CeLuFe2P4O16 in P-6 by ML-r²SCAN+U shifted to the HSE06 gap => long-wavelength limit of the optical refractive index n_∞ 1.76
Ba4As2Se4S in C2 by ML-r²SCAN+rVV10 shifted to the HSE06 gap => long-wavelength limit of the optical refractive index n_∞ 2.48
GaP2O6 in Pmna by ML-r²SCAN shifted to the HSE06 gap => long-wavelength limit of the optical refractive index n_∞ 1.61
PtV2O7 in C2/c by ML-r²SCAN shifted to the HSE06 gap => long-wavelength limit of the optical refractive index n_∞ 2.39
RaPb2VO7 in C2 by ML-r²SCAN+U shifted to the HSE06 gap => long-wavelength limit of the optical refractive index n_∞ 2.20
NaTlPu2O4 in Cmcm by ML-r²SCAN shifted to the HSE06 gap => long-wavelength limit of the optical refractive index n_∞ 2.43
InScBr6 in C2 by ML-r²SCAN shifted to the HSE06 gap + spin-orbit coupling => long-wavelength limit of the optical refractive index n_∞ 2.00
Mg6Cr2Te8S in P-1 by ML-r²SCAN+rVV10 shifted to the HSE06 gap => long-wavelength limit of the optical refractive index n_∞ 2.89
NaK2Mg2F7 in I4/mmm by ML-r²SCAN+U shifted to the HSE06 gap => long-wavelength limit of the optical refractive index n_∞ 1.385
RbMgTiI6 in Cc by ML-r²SCAN+U+rVV10 shifted to the HSE06 gap => long-wavelength limit of the optical refractive index n_∞ 1.99
BaAl2P4 in Fddd by ML-r²SCAN shifted to the HSE06 gap => long-wavelength limit of the optical refractive index n_∞ 2.96
HgBeS2 in C2 by ML-r²SCAN shifted to the HSE06 gap => long-wavelength limit of the optical refractive index n_∞ 2.54
CaAl2SiO6 in P2/c by ML-r²SCAN shifted to the HSE06 gap => long-wavelength limit of the optical refractive index n_∞ 1.67
SrV4O9 in P2/c by ML-r²SCAN+U shifted to the HSE06 gap => long-wavelength limit of the optical refractive index n_∞ 2.13
CrAsO4 in P-1 by ML-r²SCAN shifted to the HSE06 gap => long-wavelength limit of the optical refractive index n_∞ 1.91
BaY2SnO6 in R-3 by ML-r²SCAN shifted to the HSE06 gap => long-wavelength limit of the optical refractive index n_∞ 1.84
PbAu2O5 in Imma by ML-r²SCAN+U shifted to the HSE06 gap => long-wavelength limit of the optical refractive index n_∞ 2.50
Te2V2O11 in P2/c by ML-r²SCAN shifted to the HSE06 gap => long-wavelength limit of the optical refractive index n_∞ 2.17
Na2BeGeO4 in P21/c by ML-r²SCAN shifted to the HSE06 gap => long-wavelength limit of the optical refractive index n_∞ 1.63
C8H17NSGe in P-1 by ML-r²SCAN+rVV10 shifted to the HSE06 gap => long-wavelength limit of the optical refractive index n_∞ 1.75
Cd2Mn(PO4)2 in P-1 by ML-r²SCAN+U shifted to the HSE06 gap => long-wavelength limit of the optical refractive index n_∞ 1.73
BeGeBiBrO6 in R3m by ML-r²SCAN shifted to the HSE06 gap => long-wavelength limit of the optical refractive index n_∞ 2.06
MgZn2S3 in Cmc2_1 by ML-r²SCAN shifted to the HSE06 gap => long-wavelength limit of the optical refractive index n_∞ 2.16
VO(SO4) in P4 by ML-r²SCAN+U shifted to the HSE06 gap => long-wavelength limit of the optical refractive index n_∞ 1.84
Ba4Ga6As12Te in I-43m by ML-r²SCAN+rVV10 shifted to the HSE06 gap => long-wavelength limit of the optical refractive index n_∞ 3.40
Sr12NbBi4AsS2 in P-1 by ML-r²SCAN+rVV10 shifted to the HSE06 gap => long-wavelength limit of the optical refractive index n_∞ 3.26
Na5Br4Cl in P-6m2 by ML-r²SCAN shifted to the HSE06 gap => long-wavelength limit of the optical refractive index n_∞ 1.66
C12H23NO6 in P1 by ML-r²SCAN+rVV10 shifted to the HSE06 gap => long-wavelength limit of the optical refractive index n_∞ 1.571
Cs2FPdBr5 in P4/mmm by ML-r²SCAN+rVV10 shifted to the HSE06 gap => long-wavelength limit of the optical refractive index n_∞ 2.14
K2HfTeO6 in Fm-3m by ML-r²SCAN shifted to the HSE06 gap + spin-orbit coupling => long-wavelength limit of the optical refractive index n_∞ 1.89
KMn2Cr2F11 in R3m by ML-r²SCAN+U shifted to the HSE06 gap => long-wavelength limit of the optical refractive index n_∞ 1.508
Ag2Mg3Br8 in C2/m by ML-r²SCAN shifted to the HSE06 gap => long-wavelength limit of the optical refractive index n_∞ 1.88